Estimated by a model fitted to DFT

crystal	method	remark	work of separation [J/m²]
I4/mmm VNi3(112) on I-42d CuGaSe2(101)	ML-predicted r2SCAN+rVV10	this method failed a lab check: work of separation	2.17
C2/m NbAs₂(101̄) on F4̄3m CdTe(110)	ML-predicted r2SCAN+rVV10	this method failed a lab check: work of separation	0.47
Cmmm BiTi₈O₇(010) on Pm3̄m LaPd₃(111)	ML-predicted r2SCAN+rVV10	-	1.86
Fm3̄m TbN(100) on Fm3̄m AgBr(100)	ML-predicted r2SCAN+rVV10	-	0.89
I4₁md NbAs(001) on P6₃mc CdS(101̄0)	ML-predicted r2SCAN+rVV10	this method failed a lab check: work of separation	2.17
Fmmm Cs₂P₃(001) on P6₃mc AlN(101̄0)	ML-predicted r2SCAN+rVV10	-	0.37
F4̄3m InP(110) on P6₃mc CuI(112̄0)	ML-predicted r2SCAN+rVV10	-	0.41
P6₃/mmc ZrNi₃(101̄0) on Pnma Ni₃B(001)	ML-predicted r2SCAN+rVV10	-	4.95
Pm3̄m TmMg(110) on Pm3̄m PrCd(111)	ML-predicted r2SCAN+rVV10	-	1.9
P4/mbm Nb₃B₂(110) on Pnma SrCaSi(100)	ML-predicted r2SCAN+rVV10	this method failed a lab check: work of separation	2.06
P6₃/mmc PtSn(101̄0) on Fm3̄m Co₂MnSn(111)	ML-predicted r2SCAN+rVV10	-	2.91
C2/m Ti₈Se₃(201̄) on I4₁/amd Sn(100)	ML-predicted r2SCAN+rVV10	-	3.15
Pm3̄m CuAu₃(111) on P6/mmm LaCu₂(0001)	ML-predicted r2SCAN+rVV10	-	2.59
Pm3̄m NiAl(111) on F4̄3m BAs(111)B	ML-predicted r2SCAN+rVV10	this method failed a lab check: work of separation	3.18
Pmmn CuTe(001) on P6₃/mmc SrAgP(0001)	ML-predicted r2SCAN+rVV10	this method failed a lab check: work of separation	0.85
Fm3̄m Cu(110) on Pnma Sr₃SiO(001)	ML-predicted r2SCAN+rVV10	this method failed a lab check: work of separation	1.52
Pm3̄m NdHg(111) on P4₂/mnm CrO₂(110)	ML-predicted r2SCAN+rVV10	-	3.25
P6₃/mmc Mg(0001) on Fm3̄m SrTe(100)	ML-predicted r2SCAN+rVV10	this method failed a lab check: work of separation	0.4
Cmcm ZrTe₅(010) on Im3̄m Mo(110)	ML-predicted r2SCAN+rVV10	-	1.84
I4/m Nb₄N₅(100) on Cmc2₁ Cs₂Se₃(110)	ML-predicted r2SCAN+rVV10	this method failed a lab check: work of separation	1.1
P21/c Ba2Bi2O5(100) on R-3m CaUO4(01-12)	ML-predicted r2SCAN+rVV10	-	0.72
P6₃/mmc TiSe(101̄0) on I4/mmm Ca₄Bi₂O(001)	ML-predicted r2SCAN+rVV10	this method failed a lab check: work of separation	0.43
P6₃/mmc PtSn(101̄0) on Pm3̄m YbPd(110)	ML-predicted r2SCAN+rVV10	-	2.15
Pna2₁ ZnGeN₂(010) on P4̄3m Cu₃TaS₄(110)	ML-predicted r2SCAN+rVV10	-	0.92
Pm-3m NbIr3(100) on P6/mmm VB2(10-11)	ML-predicted r2SCAN+rVV10	-	4.77
P6422 TaSi2(10-10) on F-43m CdTe(100)	ML-predicted r2SCAN+rVV10	this method failed a lab check: work of separation	1.31
P63/mmc Ti(0001) on P63/mmc K3Bi(0001)	ML-predicted r2SCAN+rVV10	this method failed a lab check: work of separation	1.01
I4/mmm Gd₂BiO₂(103) on Pm3̄m PrCd(110)	ML-predicted r2SCAN+rVV10	-	1.56
Pm3̄m TiTc(100) on Cmc2₁ MoP₂(010)	ML-predicted r2SCAN+rVV10	-	4.45
Pbam Ru₅Si₃(110) on P2₁/c LaVO₄(010)	ML-predicted r2SCAN+rVV10	this method failed a lab check: work of separation	0.99
I4/mmm Na₂HgO₂(001) on I4̄ Cu₂ZnSnS₄(001)	ML-predicted r2SCAN+rVV10	-	0.78
I4₁/amd MoB(001) on Fm3̄m LiF(100)	ML-predicted r2SCAN+rVV10	this method failed a lab check: work of separation	0.29